Estimated by a model fitted to DFT

{"compound": "HfO2", "space_group": "Pca21", "system": "Pd migration by the interstitial mechanism, polar orthorhombic, charge 0", "method": "ML-predicted HSE", "migration barrier [eV]": 1.15}
{"compound": "monoclinic Hf1 O4 Zr1", "space_group": "Pc", "system": "native zirconium interstitial next to lutetium replacing hafnium, chemically ordered alloy", "method": "surrogate HSE", "remark": "shallow levels aren't counted", "ε(0/-1) − Ev [eV]": 4.6}